Calculated results with some random noise added

When a nearest-neighbor pair of Ti on the Hf site and a C_O substitution in polar orthorhombic HfO2 is calculated with approximate HSE06 (remark: the host may rearrange around C_O–Ti_Hf(+4); the host may rearrange around C_O(+4)), the pair binding energy (C_O(+4) + Ti_Hf(0) → C_O–Ti_Hf(+4)) is 1.48 eV.
We ran approximate HSE06 on a single Si vacancy directly beside one P atom in place of a host Ge atom in SiGe, ordered as zinc blende (the real alloy is random) and found that its defect-pair binding energy for P_Ge(+1) + v_Si(0) → P_Ge–v_Si(+1) is 0.97 eV.
We ran approximate HSE06 on the C_Si-Hf_Si pair in alpha-quartz SiO2 (P3221) (remark: C_Si–Hf_Si can rearrange into a lower defect) and found that its neutral binding energy is 0.41 eV.
When carbon on the oxygen site paired with silicon substituting for gallium in β-Ga2O3 is calculated with approximate HSE06, the reaction energy gain for C_O(-2) + Si_Ga(+1) → C_O–Si_Ga(-1) is 0.81 eV.
When the first-neighbour pair formed by N occupying one O site and a single Si atom replacing Zr in monoclinic ZrO2 is calculated with approximate HSE06 (remark: N_O–Si_Zr(+4) has rearranged away from the named sites), the energy gain upon N_O(+4) + Si_Zr(0) → N_O–Si_Zr(+4) is 1.94 eV.
When N on Se's site next to P on Se's site in 2H-WSe2 (P63/mmc) is calculated with approximate HSE06, the association energy for N_Se(0) + P_Se(0) → N_Se–P_Se(0) is 0.27 eV.
When the C_Si-N_i pair in silicon is calculated with approximate HSE06, the equilibrium binding energy at the valence band's top is 0.98 eV.
We ran approximate HSE06 on a complex of a zinc atom occupying a copper site and interstitial hydrogen in cuprite (Cu2O) and found that its binding energy, neutral complex from neutral partners is 1.09 eV.
When a vacancy of F next to interstitial H in fluorite CaF2 is calculated with approximate HSE06, the binding energy (positive if they attract) (v_F(+1) + H_i(+1) → v_F–H_i(+2)) is -0.45 eV.
When a complex of Si occupying one Sb site and Si at a site normally held by Sb at nearest-neighbour separation in zinc-blende GaSb (F-43m) is calculated with approximate HSE06, the reaction energy gain for Si_Sb(-1) + Si_Sb(-1) → Si_Sb–Si_Sb(-2) is -0.19 eV.
We ran approximate HSE06 on Ca substituting for La next to N on the O site in rhombohedral LaAlO3 (remark: Ca_La–N_O(+5) may not be converged) and found that its binding energy associated with Ca_La(+1) + N_O(+4) → Ca_La–N_O(+5) is 2.11 eV.
We ran approximate HSE06 on one F atom in place of a host O atom with Al on the Zr sublattice as its nearest neighbour in HfZrO4 (Pc) (an ordered alloy) and found that its reaction energy gain for Al_Zr(0) + F_O(+1) → Al_Zr–F_O(+1) is 0.24 eV.
We ran approximate HSE06 on Si on the Al sublattice with substitutional Si on the Al site as its nearest neighbour in theta-Al2O3 (C2/m) and found that its neutral binding energy is 2.08 eV.
When a complex of fluorine at an oxygen site and a V_Sc vacancy in bixbyite Sc2O3 is calculated with approximate HSE06, the binding energy when E_F lies at mid-gap is 1.39 eV.
We ran approximate HSE06 on a complex of a Zn atom occupying a Ga site and a Li atom at an interstitial site in wurtzite GaN and found that its binding energy with pair and constituents neutral is 4.17 eV.
When In substituting for Zn adjacent to N at a site normally held by O in B4 ZnO is calculated with approximate HSE06, the Fermi-level-dependent binding energy at the conduction band's bottom is 0.71 eV.
We ran approximate HSE06 on Hf substituting for Si with a vacant N site as its nearest neighbour in β-Si3N4 and found that its charge-neutral pair binding energy is 2.52 eV.
When N on P's site next to a vacancy of In in ZB InP is calculated with approximate HSE06 (remark: N_P–v_In(+3) can rearrange into a lower defect; the host may rearrange around N_P–v_In(+3); N_P–v_In can rearrange into a lower defect; v_In(0) can rearrange into a lower defect; the host may rearrange around v_In(0); v_In can rearrange into a lower defect), the binding energy (positive if they attract) (N_P(0) + v_In(0) + 3 h⁺ → N_P–v_In(+3)) is 2.12 eV.
When the O_C-V_Si pair in 3C-SiC is calculated with approximate HSE06 (remark: v_Si can rearrange into a lower defect), the binding energy (positive if they attract) (Fermi level at the conduction band's bottom) is 4.35 eV.
When Ga on the Al sublattice directly beside Ca occupying one Al site in wurtzite AlN is calculated with approximate HSE06, the binding energy with pair and constituents neutral is 0.46 eV.
We ran approximate HSE06 on a nearest-neighbor pair of Ti in place of one In atom and N in place of one O atom in bixbyite In2O3 (Ia-3) and found that its binding energy (positive if they attract) (N_O(-1) + Ti_In(+1) → N_O–Ti_In(0)) is 0.7 eV.
We ran approximate HSE06 on a complex of the H interstitial and H at an interstitial site at nearest-neighbour separation in anatase TiO2 (I41/amd) and found that its energy released by the reaction H_i(+1) + H_i(+1) → H_i–H_i(+2) is -0.35 eV.
We ran approximate HSE06 on Re on the Mo sublattice adjacent to O occupying one S site in bulk 2H-MoS2 (remark: the donor level of Re_Mo is probably too deep) and found that its defect-pair binding energy for O_S(0) + Re_Mo(+1) → O_S–Re_Mo(+1) is -0.54 eV.
We ran approximate HSE06 on one P atom in place of a host Si atom next to one Al atom in place of a host Si atom in orthorhombic Si2N2O and found that its binding energy of the neutral pair is 5.71 eV.
We ran approximate HSE06 on the nearest-neighbour pair of Hf on the Y sublattice and interstitial O in cubic Y2O3 (Ia-3) and found that its binding energy for E_F pinned at the conduction band's bottom is 0.14 eV.
We ran approximate HSE06 on the F_O-La_Sr pair in tetragonal SrTiO3 (remark: sensitive to the host's soft mode; the perfect host can distort, which the reference lacks) and found that its binding energy with pair and constituents neutral is 0.05 eV.
We ran approximate HSE06 on interstitial fluorine beside a F_i interstitial in crystalline InGaZnO4, with Ga and Zn ordered in rows (remark: F_i can rearrange into a lower defect) and found that its binding energy associated with F_i(-1) + F_i(-1) → F_i–F_i(-2) is 0.61 eV.
We ran approximate HSE06 on a complex of a B_N substitution and Be on the B site in h-BN (P63/mmc) and found that its complex binding energy for total charge 0 is 2.54 eV.
When a complex of an Al_Zn substitution and a H_i interstitial in zinc-blende ZnSe is calculated with approximate HSE06, the binding energy (positive if they attract) (Al_Zn(+1) + H_i(+1) → Al_Zn–H_i(+2)) is -0.35 eV.
We ran approximate HSE06 on the 1NN complex of Sn on the In sublattice with the Zn-on-Ga substitution in CuAu-I ordered InGaAs2 (an ordered alloy) and found that its pair binding energy for a Fermi level at mid-gap is -0.04 eV.
When the nearest-neighbour configuration of the B-on-C substitution and the Sn_C substitutional defect in C (Fd-3m) is calculated with approximate HSE06, the binding energy in the neutral charge state is 1.59 eV.
We ran approximate HSE06 on the nearest-neighbour configuration of the Bi-on-Ge substitution and the C-on-Ge substitution in germanium and found that its binding energy (positive if they attract) (Bi_Ge(+1) + C_Ge(0) + e⁻ → Bi_Ge–C_Ge(0)) is 0.44 eV.